glassy Ca$_{18.1}$Si$_{12}$Al$_{11.1}$O$_{58.8}$ by an ML model of a learned potential → ρ 3.01 g/cc
c-BN (110)/Ni$_{2}$Ga$_{3}$ interface by ML-r²SCAN → interfacial energy per unit area (γ$_{int}$) 3.93 J/m2
Sc$_{3}$NaO$_{6}$ (Ia$\bar{3}$, cubic) by ML-r²SCAN → shear modulus G 56 GPa
Si$_{8}$H$_{8}$O$_{2}$ (P2$_{1}$/c, monoclinic), H vacancy by ML-r²SCAN+rVV10 with HSE06 band edges (remark: further charges may be stable) → (0/-1) acceptor level above the valence band 2.39 eV
Bi$_{2}$H$_{2}$TeSe (P$\bar{3}$m1, trigonal) by ML-r²SCAN → hole eff. mass 0.42 m0
Na$_{8}$GeP$_{4}$ (Fd$\bar{3}$m, cubic), carriers: both by ML-HSE06 with spin-orbit coupling where it matters → conduction-band effective mass 0.242 m0
amorphous P0.9Ga0.1O1.5 on Si by ML-r²SCAN with hybrid band edges (remark: a learned potential made the glass; this method failed a lab check) → conduction band offset (CBO, P$_{0.9}$Ga$_{0.1}$O$_{1.5}$ relative to Si) 3.67 eV
TaP (001) [I4$_{1}$md] grown on BN (0001) [P6$_{3}$/mmc] by ML-r²SCAN+rVV10 (remark: this method failed a lab check) → interface separation energy 0.99 J/m2
P-4m2 AlInP2(100) [zincblende (110)] on P-3m1 Mg3Sb2(10-11) by ML-r²SCAN+rVV10 with HSE06 band edges → valence-band edge of AlInP$_{2}$ above that of Mg$_{3}$Sb$_{2}$ -0.89 eV
PNF$_{2}$ (Cmc2$_{1}$, orthorhombic), N vacancy by ML-DD-RSH-CAM (remark: further charges may be stable) → (0/-1) acceptor level above the valence band 5.85 eV
V (100) [Im$\bar{3}$m]/Ga$_{2}$Te$_{5}$ (101) [I4/m] interface by ML-r²SCAN+rVV10 with HSE06 band edges (remark: this method failed a lab check) → Schottky barrier height for electrons 0.64 eV
KAcN2H2 (R-3m) by ML-r²SCAN → ε$_{elec}$ from r2SCAN 4.16
monolayer SnO on Ti(10-11) by ML-r²SCAN+rVV10 with HSE06 band edges (remark: this method failed a lab check) → Schottky barrier height for electrons 1.73 eV
Y$_{8}$CP$_{3}$S$_{4}$ (P2$_{1}$/m, monoclinic) by ML-r²SCAN → predicted band gap 0.00 eV
ScS (100) [Fm$\bar{3}$m]/Ag$_{2}$BaGeS$_{4}$ (001) [I$\bar{4}$2m] interface by ML-r²SCAN+rVV10 with HSE06 band edges (remark: this method failed a lab check) → Schottky barrier height for electrons 0.04 eV
ZnAs2 (P31c) by ML-r²SCAN → hole eff. mass 0.44 m0